In place of calculations or measurements, all entries below give a machine-learned model's estimate of what the named method would yield. Some random noise has been added.

We consider Hf(0001) in contact with Fe2P-type Pd2Si(11-21) across an interface containing N at 0.75 monolayer coverage (remark: not checked against measurements), for which the surrogate r2SCAN work of adhesion (energy per area to part the interface into relaxed surfaces, leaving the impurity where the energy is lower) is 1.45 J/m2.
When Ta(110) on HfO2(001) (baddeleyite structure) with Cl impurities at 8.8e14 cm⁻² between them (remark: this method failed a lab check: a work of adhesion's change between two substrates) is treated with surrogate r2SCAN+rVV10, the separation energy per unit area (after relaxation, impurity kept on the side that minimizes the energy) is about 0.4 J/m2.
Question: For TiAl(101) in contact with anti-rutile-type Ti2N(101) across an interface containing N at a coverage of 0.88 ML (remark: not checked against measurements), what is the work of separation in surrogate r2SCAN? Answer: 3.39 J/m².
Method: surrogate r2SCAN; property: relaxed work of separation (cost per unit area of detaching the film, with the impurity on the more favourable face); structure: Rh(111) on O-ended delafossite-type PtCoO2(0001) with Cl at a dose of 4.2e14 cm^-2 where the two meet (remark: not checked against measurements); value: 0.1 J/m2.
We consider CuAu(101) on Ti-ended aluminium diboride-type TiB2(0001) with Cl at an areal density of 9.5 nm^-2 trapped beneath the film (remark: not checked against measurements), for which the surrogate r2SCAN work of adhesion (energy per area to part the interface into relaxed surfaces, leaving the impurity where the energy is lower) is 0.0 J/m².
[surrogate r2SCAN] The relaxed film-substrate work of separation for the TiAl(101)/HfO2(-111) (baddeleyite structure) stack with C at 3.1 atoms per nm² between the layers (remark: not checked against measurements) is 1.45 J/m2.
[surrogate r2SCAN+rVV10] The work of separation for an interface holding Cr at an areal density of 7.4 nm^-2 between V(110) and rutile-type TiO2(100) (remark: this method failed a lab check: a work of adhesion's change between two substrates) is 2.6 J/m2.
